Machine-learning estimates, not calculations

{"compound": "wurtzite BeO", "system": "substitutional In on the Be site paired with the H interstitial at nearest-neighbour distance", "method": "estimated HSE06", "pair binding energy (In_Be(-1) + H_i(-1) → In_Be–H_i(-2)) [eV]": 0.21}
{"compound": "beta-Ga2O3", "space_group": "C2/m", "system": "Ba on Ga's site next to Ca on Ga's site", "method": "surrogate HSE06", "defect-pair binding energy for Ba_Ga(0) + Ca_Ga(-1) → Ba_Ga–Ca_Ga(-1) [eV]": 0.39}
{"compound": "α-quartz SiO2", "space_group": "P3221", "system": "Te_O substitutional defect in the first coordination shell of O at an interstitial site", "method": "ML-HSE06", "reaction energy gain for Te_O(0) + O_i(-1) → Te_O–O_i(-1) [eV]": 1.99}
{"compound": "bixbyite Y2O3", "system": "La_Y-V_Y complex", "method": "ML-estimated HSE06", "binding energy (positive if they attract) (Fermi level at mid-gap) [eV]": 0.15}
{"compound": "monoclinic ZrO2", "space_group": "P21/c", "system": "Ba_Zr substitution next to a carbon atom at an interstitial site", "method": "ML-predicted HSE06", "binding energy (attraction positive) for Ba_Zr(-2) + C_i(0) → Ba_Zr–C_i(-2) [eV]": 0.66}
{"compound": "silicon", "system": "Pt_Si-Cr_i pair", "method": "ML-estimated HSE06", "binding energy in the neutral charge state [eV]": 1.62}
{"compound": "HfO2", "space_group": "Pca21", "system": "Cu_i-Cu_i complex", "method": "ML-HSE06", "complex binding energy for total charge -4 [eV]": 0.53}
{"compound": "zinc-blende GaP", "system": "S_P-Fe_i complex", "method": "ML-estimated HSE06", "binding energy (positive if they attract) (S_P(+1) + Fe_i(0) → S_P–Fe_i(+1)) [eV]": 0.07}
{"compound": "germanium", "system": "Te on the Ge sublattice with the Be-on-Ge substitution as its nearest neighbour", "method": "estimated HSE06", "charge-neutral pair binding energy [eV]": 2.85}
{"compound": "molybdenite (MoS2)", "space_group": "P63/mmc", "system": "Cr interstitial beside a Mg atom occupying a Mo site", "method": "surrogate HSE06", "binding energy of the complex formed via Mg_Mo(-3) + Cr_i(+1) → Mg_Mo–Cr_i(-2) [eV]": 2.21}
{"compound": "rhombohedral LaAlO3", "system": "one W atom in place of a host La atom and one H atom in an interstitial position side by side", "method": "ML-HSE06", "binding energy (positive if they attract) (W_La(+2) + H_i(+1) → W_La–H_i(+3)) [eV]": 0.29}
{"compound": "zinc-blende GaAs", "space_group": "F-43m", "system": "first-neighbour pair formed by an extra C atom between lattice sites and the B_Ga substitutional defect", "method": "ML-predicted HSE06", "energy released by the reaction B_Ga(0) + C_i(+2) → B_Ga–C_i(+2) [eV]": 0.93}
{"compound": "4H-SiC", "system": "Li_i defect as a nearest neighbour of the F_i defect", "method": "ML-estimated HSE06", "equilibrium binding energy at mid-gap [eV]": 1.09}
{"compound": "orthorhombic Si2N2O", "system": "Cd in place of one Si atom paired with a Re atom occupying a Si site", "method": "ML-predicted HSE06", "binding energy (positive if they attract) (Cd_Si(-1) + Re_Si(+1) → Cd_Si–Re_Si(0)) [eV]": 1.83}
{"compound": "anatase TiO2", "space_group": "I41/amd", "system": "Li_Ti-N_O complex", "method": "ML-predicted HSE06", "binding energy in the neutral charge state [eV]": 3.87}
{"compound": "zinc-blende GaSb", "space_group": "F-43m", "system": "N_Sb-P_Sb complex", "method": "ML-HSE06", "energy released by the reaction N_Sb(0) + P_Sb(0) → N_Sb–P_Sb(0) [eV]": -0.09}